{"compound": "Al3Sn8Bi2Rh6Pb12", "space_group": "R3m", "method": "ML-r2SCAN+rVV10", "plasma energy [eV]": 2.5}